Estimates from a network trained on simulations for known or invented materials (not simulated directly)

Calculations on Pnma CaSnO3(010) on Pnnm RuP2(101) with ML-r²SCAN+rVV10 (remark: this method failed a lab check) yield a separation work of 2.21 J m⁻².
Calculations on the (120) surface of Pd5Ru2Ga (Pbam) with ML-r2SCAN meta-GGA yield a workfunction of 4.93 eV.
With ML-HSE06+SOC, we obtain for GaAs0.9375Sb0.0625/GaAs on Si(110) (remark: this method failed a lab check) a valence band step from GaAs to GaAs$_{0.9375}$Sb$_{0.0625}$ of 0.15 eV.
Calculations on β-Al0.75Ga1.25O3/β-AlGaO3 on β-Al1.5In0.5O3(010) with an ML model of a dielectric-dependent hybrid+SOC (remark: this method failed a lab check) yield a conduction band step from β-Al$_{0.75}$Ga$_{1.25}$O$_{3}$ to β-AlGaO$_{3}$ of 0.31 eV.
Calculations on stannite InZn$_{2}$CuSe$_{4}$(110) surface with ML-RPBE yield a *OOH adsorption energy ΔE from RPBE of 4.05 eV.
With ML-r2SCAN meta-GGA, we obtain for PbTi$_{5}$O$_{4}$(0001) surface (#194) a surface energy of 0.78 J m⁻².
With ML-r2SCAN meta-GGA, we obtain for the (001) surface of CaB2C (Pbam) a workfunction of 2.84 eV.
With ML-HSE06+SOC, we obtain for the interface of In$_{x}$Ga$_{1-x}$As (x = 0.5625) with In$_{0.375}$Ga$_{0.625}$As$_{0.8125}$Sb$_{0.1875}$ grown on GaSb(001) (remark: this method failed a lab check) a conduction band step from In$_{0.5625}$Ga$_{0.4375}$As to In$_{0.375}$Ga$_{0.625}$As$_{0.8125}$Sb$_{0.1875}$ of 0.07 eV.